These calculated values have been blurred a little, so none is exact.

The approximate HSE (2+/1+) charge transition level below the CBM for a pair made of Y incorporated on the Al sublattice and Y incorporated on the Al sublattice in α-Al₂O₃ (R3̄c) is 7.77 eV.
Entry for Sb substituting for As or P at the In₀.₅Ga₀.₅As/InP(001) interface (1.43×10¹⁴ per cm²): approximate HSE interfacial segregation energy relative to bulk InP = about -0.07 eV.
For a pair made of a substitutional B impurity and a substitutional S impurity in cubic diamond (C), approximate HSE gives the Eb for neutral pair from neutral constituents (isolated defects minus complex) as 4.95 eV.
If you need the metastable (1+/0) charge transition level below the CBM for a pair made of Ag incorporated on the Zn sublattice and a vacancy on the S sublattice in cubic SZn, approximate HSE gives about 1.0 eV.
In the approximate PBE0 description of O vacancy in rutile GeO2 (P42/mnm), the metastable (2+/1+) charge transition level above the VBM is about 3.2 eV.
The value we adopt for the approximate r2SCAN (VASP, relaxed) change in electron Schottky barrier height of B for Ge in plane 5 (site 3, with 1 Ge and 3 Si as neighbours) at a contact of amorphous Ti0.33(Si,Ge)0.67 on Si0.5Ge0.5, sample 4 is 0.89 eV.
Checked the approximate r2SCAN+rVV10 interfacial work of separation for AcBr₃(101̄0) grown on FeSi₂(010) and got about 0.63 J/m².
Based on approximate HSE, the Eb for neutral pair from neutral constituents (isolated defects minus complex) for a pair made of a substitutional As impurity and a substitutional Sb impurity in Si is estimated at 0.1 eV.
As for a solid solution of bromine in tantalum at a temperature of 650 K, the segregation free energy at grain boundaries (ΔF_seg) with approximate r²SCAN comes out at about -1.61 eV.
As for interstitial Ga diffusion in bulk 2H-S₂W (P6₃/mmc, q=+1) (remark: r2SCAN's barrier changed by -0.15 eV from the smaller supercell to the larger, so it may not be converged in the cell's size), the E_mig within the (0 0 1) plane with approximate r²SCAN comes out at about 1.74 eV.
Using approximate HSE, we find that the metastable (3-/4-) charge transition level above the VBM for a pair made of Sr incorporated on the La sublattice and a vacancy on the La sublattice in hexagonal La₂O₃ is 1.33 eV.
Using approximate HSE06 + SOC, we find that the conduction band offset Ec(ZnS₀.₆₈₇₅Se₀.₀₆₂₅Te₀.₂₅) − Ec(Zn₀.₁₂₅Mg₀.₈₇₅S₀.₆₈₇₅Se₀.₃₁₂₅) for the Zn₀.₁₂₅Mg₀.₈₇₅S₀.₆₈₇₅Se₀.₃₁₂₅/ZnS₀.₆₈₇₅Se₀.₀₆₂₅Te₀.₂₅ interface (substrate: ZnSe(001)) is about -0.11 eV.
Entry for interstitial Zn diffusion in 4H-CSi (P6₃mc, q=+2): approximate r²SCAN upper bound to the energy barrier for migration in three dimensions = 2.23 eV.
Modelling F-43m VFeSb(110) on F-43m InP(110) with approximate r2SCAN+rVV10 with HSE06 band edges, one finds that the conduction band offset Ec(VFeSb) − Ec(InP) is 0.5 eV.
